Estimates, from a fitted model

For each compound: ML-estimated forbidden gap [eV]; ML-estimated formation energy [eV/atom]; ML-estimated linear thermal expansion coefficient [ppm/°C]; ML-estimated characteristic Debye temperature [K]
Al0.255Sn0.765In1.96Ga1.02P4 | 1.63, -0.35, 5.8, 332
Rb0.97Cs0.03Br | 7.02, -2.0, 39.0, 134
GeHg7P3.8As0.2I6 | 1.48, -0.22, 24.1, 127
ReBi0.1Sb0.9Cl8O | 1.94, -0.9, 26.5, 136
KBa0.1Sr0.9PS4 | 3.88, -1.4, 22.7, 235
Y2Pt2S2Se5 | 1.04, -1.2, 11.3, 221
P63mc IPb3Se4N | 1.22, -0.21, 18.9, 131
Fm-3m Ge0.95In0.04Sb0.0032Ga0.0368Te | 0.66, -0.17, 16.0, 224
Cr5Cu2SbS11 | 0.85, -0.73, 10.4, 338
La2S2Se | 2.64, -2.5, 11.5, 261
Bi2As3HO8 | 3.11, -1.3, 17.1, 250
NaGa2AgSe4 | 2.02, -0.75, 10.3, 188
MgCu2SnSe4 | 1.18, -0.62, 8.7, 238
BaSnP1.98Sb0.02 | 1.27, -0.70, 9.6, 253
Pn-3m Cu2N0.12O0.88 | 2.28, -0.49, 0.5, 180
Br0.98O0.02 | 1.89, -0.07, 45.5, 111
Al2NiS4 | 1.55, -1.1, 11.8, 346
Sr0.3Na0.7O2 | 3.01, -1.3, 25.7, 345
LaBiSTeO | 0.38, -1.8, 15.7, 195
P-1 K2CuSe2O8 | 2.72, -1.3, 22.6, 266
Sr7Cr4S6Se13Bi4 | 0.75, -1.2, 14.5, 211
Amm2 Nd4P3O4 | 1.25, -2.7, 11.1, 341
SiO1.92Zn0.08 | 7.54, -3.1, 6.3, 618
NiCu3(OCl2)2 | 1.93, -0.9, 15.1, 235
Na0.95Ag0.05SbP2S6 | 2.33, -0.51, 18.4, 212
RbSrSb | 1.31, -0.9, 21.7, 165
C2/c Cs3NdP2Se8 | 2.23, -1.1, 25.4, 141
Rb2CdGe3S8 | 3.03, -0.8, 17.5, 208
Y2Zn2GeO7 | 4.53, -2.8, 7.2, 471
LaGa0.7Sc0.3O3 | 4.93, -3.3, 9.4, 470
Pca21 C3Na2.94Ag0.06O5N5 | 3.28, -0.64, 29.1, 316
Pnma Sb2S0.1Se2.9 | 1.15, -0.26, 19.6, 175